Formula	Method	Remark	Result
trigonal GeO2(10-11) covered by cubic ZnS(110)	ML-r²SCAN+rVV10 with HSE06 band edges	-	barrier height for holes going from ZnS to GeO2 2.4 eV
β-BaO2H2(10-1) covered by rhombohedral RbSmO2(0001)	ML-r²SCAN+rVV10 with HSE06 band edges	4f levels left out	barrier height for holes going from RbSmO2 to BaO2H2 3.3 eV